Estimated by a model fitted to DFT

3C-SiC [F-43m], Si-vacancy-assisted migration of Si-site Sr, doubly positive; ML-HSE; migration barrier 5.77 eV
rutile GeO2 [P42/mnm], S_i migration, net charge 0; ML-estimated r²SCAN; migration barrier 0.86 eV
tetragonal ZrO2 [P42/nmc], Zr-vacancy-assisted migration of Zr-site Al, net charge -5; surrogate r²SCAN; migration barrier 2.69 eV
orthorhombic YF3 [Pnma], Sn_i migration, net charge 0; surrogate HSE; migration barrier 0.71 eV